Machine-learning estimates, not calculations

Formula  Theory  Remark  Work of separation [J/m²]
As(0001) [R-3m] on WC(10-11) [P-6m2]  ML-r²SCAN+rVV10  -  2.18
CoB(110) [Pnma] on AlInP2(112) [P-4m2] [zincblende (110)]  ML-r²SCAN+rVV10  this method failed a lab check: work of separation  2.92
Im-3m Cs(111) on P63/mmc MoSe2(0001)  ML-r²SCAN+rVV10  this method failed a lab check: work of separation  0.53
P42/mnm TaO2(100) on Im-3m W(111)  ML-r²SCAN+rVV10  -  2.3
Fm-3m Ni(100) on I4/mmm Gd2BiO2(101)  ML-r²SCAN+rVV10  -  1.99
Tm2O2S(0001) [P-3m1] on CaSnO3(0001) [R-3]  ML-r²SCAN+rVV10  -  0.72
YIr2(111) [Fd-3m] on Cu3Au(100) [Pm-3m]  ML-r²SCAN+rVV10  -  3.38
RuB2(110) [Pmmn] on Mg(0001) [P63/mmc]  ML-r²SCAN+rVV10  -  2.63
GeTe(100) [Fm-3m] on OsP2(101) [Pnnm]  ML-r²SCAN+rVV10  -  1.73
BeO(0001)A [P63mc] on MgO2H2(0001) [P-3m1]  ML-r²SCAN+rVV10  -  0.69
AlNbO4(110) [C2/m] on RbH(110) [Fm-3m]  ML-r²SCAN+rVV10  -  1.2
Nb(110) on GeO2(101) (rutile structure)  ML-r²SCAN+rVV10  this method failed a lab check: a work of adhesion's change between two substrates  4.52
LiI(100) [Fm-3m] on SrCaGe(001) [Pnma]  ML-r²SCAN+rVV10  -  0.62
Ni(111)/fluorite-structured ThO2(110)  ML-r²SCAN+rVV10  this method failed a lab check: a work of adhesion's change between two substrates  1.3
Mg2Si(111) [Fm-3m] on AlP(111)A [F-43m]  ML-r²SCAN+rVV10  -  1.3
SrSn(111) [Cmcm] on LaSF(001) [P4/nmm]  ML-r²SCAN+rVV10  this method failed a lab check: work of separation  0.72
ScS(100) [Fm-3m] on Cu3Al(001) [Pmmn]  ML-r²SCAN+rVV10  -  1.53
BN(0001) [P63/mmc] on Cs2PtCl6(111) [Fm-3m]  ML-r²SCAN+rVV10  -  0.29
PtS2(0001) [P-3m1] on MgS(100) [Fm-3m]  ML-r²SCAN+rVV10  -  0.32
HoTe(100) [Fm-3m] on Ir2P(100) [Fm-3m]  ML-r²SCAN+rVV10  -  2.99
MgPd(110) [Pm-3m] on TiSe(10-10) [P63/mmc]  ML-r²SCAN+rVV10  -  1.25
P63/mmc Dy(10-10) on Pnma IrGe(101)  ML-r²SCAN+rVV10  -  3.64
V5Si3(101) [I4/mcm] on ScNbO4(010) [P2/c]  ML-r²SCAN+rVV10  this method failed a lab check: work of separation  1.67
P63/mmc RhTe(10-10) on P6/mmm NbAu2(10-11)  ML-r²SCAN+rVV10  -  1.7